Cr1 Cu3 Ge2 Pt3 Se11 in P1 / ML-r2SCAN+rVV10 / cohesive energy: 4.00 eV/atom
Ba1 Sb4 Ti3 in Fmmm / ML-r2SCAN+rVV10 / cohesive energy: 4.25 eV/atom
C6 Mg2 Ta5 in R-3m / ML-r²SCAN / cohesive energy: 7.36 eV/atom
Ca1 Fe4 Si2 in Cmmm / ML-r²SCAN / cohesive energy: 4.57 eV/atom
Al2 Cu4 Mg1 Ru1 in I4<sub>1</sub>/amd / ML-r²SCAN / cohesive energy: 4.09 eV/atom
Au4 Sr1 Te16 V3 in I4/mmm / ML-r2SCAN+rVV10 / cohesive energy: 3.28 eV/atom
Ge2 Nd6 O16 Sr3 in P-1 / ML-r2SCAN+rVV10 / cohesive energy: 6.46 eV/atom
Al15 Be3 Mg3 Sc13 Zr1 in Imm2 / ML-r²SCAN / cohesive energy: 4.07 eV/atom
Ag2 Ga2 Si5 Te10 in C2/m / ML-r2SCAN+rVV10 / cohesive energy: 3.29 eV/atom
As1 Ba2 O5 in Cmcm / ML-r²SCAN / cohesive energy: 4.89 eV/atom
Ag2 As1 Ge27 Rb1 Se10 in P1 / ML-r2SCAN+rVV10 / cohesive energy: 3.69 eV/atom
Ag1 Au1 In1 Zr1 in F-43m / ML-r²SCAN / cohesive energy: 3.94 eV/atom